Output of a DFT surrogate for real and hypothetical materials.

ML-r2SCAN+rVV10 with HSE06 band edges predicts that a film of triclinic HfZrO₄ (001) [baddeleyite (001)] on monoclinic Y₂GeO₅ (101̄) has a valence band offset (HfZrO₄ relative to Y₂GeO₅) of 0.12 eV.
ML-r2SCAN+rVV10 with HSE06 band edges predicts that a film of t-HfO₂ (001) on orthorhombic BaMgF₄ (010) has a valence band offset (HfO₂ relative to BaMgF₄) of 2.35 eV.
ML-r2SCAN+rVV10 with HSE06 band edges gives a film of half-Heusler YNiSb (110) on orthorhombic Gd₃NbO₇ (100) (remark: 4f levels left out) a valence band offset (YNiSb relative to Gd₃NbO₇) of 3.88 eV.
ML-r2SCAN+rVV10 with HSE06 band edges gives a film of cubic InAs (110) on kesterite-type Cu₂ZnSnS₄ (001) a valence band offset (InAs relative to Cu₂ZnSnS₄) of 0.27 eV.